Estimates, from a fitted model

For each compound: ML-estimated band gap [eV]; ML-estimated polycrystalline bulk modulus [GPa]; ML-estimated Debye temperature [K]; ML-estimated average atomic volume [Å³/atom]
Zn4Sb2I3: 2.07 28 170 30.4
KZnC₃N₃: 6.69 16 180 20.5
Fe₁.₄₁Ga₀.₅₉O₃: 2.26 200 580 10.40
Ag₈Si₀.₅Ge₀.₅S₆: 1.47 49 170 20.0
Rb₂Sn₂(BrCl)₃: 2.72 17 140 34.3
NbAg₃Se₀.₆₃S₃.₃₇: 2.27 28 180 25.0
Ba₃Ho₂(AsSe₄)₄: 1.57 28 180 28.3
Cs₃P (P6₃/mmc): 0.98 13 110 44.0
AlDyBr₆: 4.64 12 130 33.5
Sr₂ZnNi₂(SeO)₂: 1.14 70 250 16.84
Pb₀.₇₅Hg₀.₂₅Se: 0.47 51 150 27.9
In₀.₀₂PbSe₃P₀.₉₈: 1.81 34 160 25.7
Cs₂Se (dicesium selenide): 3.26 14 110 44.1
RbAl₃H₆S₂O₁₄: 7.70 50 570 9.64
Sr₂CuReO₆: 1.10 130 320 12.68
Ca₅Se₄O: 3.88 57 310 23.6
SrSc₂Ti₃O₁₀: 3.25 160 580 11.55
Cu3Er0.1Mo0.9S6: 1.49 30 250 20.7
Zn9Sn3As4P6: 0.89 68 300 20.6
Ti₀.₂Ga₀.₈N: 3.41 190 610 11.49
Sr₃Ge(FeSe₄)₂: 0.91 40 210 25.8
Li₅ClO₆: 6.44 53 550 9.38
Al₀.₉₆As₀.₅₅₆In₀.₀₄Sb₀.₄₄₄ (F4̄3m): 1.65 66 330 25.5
Zn0.13Ga0.8As0.87Te0.2: 1.25 67 300 23.8
TaTe₂AgO₇ (Cmcm): 3.41 54 310 14.36
B₁₀.₇₈Cu₀.₂₂H₂CCl₁₁ (P1̄): 2.27 13 230 17.85
Cs₂Ge(PSe₃)₂: 1.88 14 140 31.8
MnCdSe₂: 2.44 51 190 26.5
Cd0.2In2.4Ag0.4Te3.92Se0.08: 0.70 28 160 34.0
SrZn₁₀Sn₂As₁₀: 0.69 61 270 21.6
CoZr₂(SN)₂ (C2/m): 1.22 130 400 15.19
K₃Fe₃Si₇Se₂₀: 1.86 25 190 25.8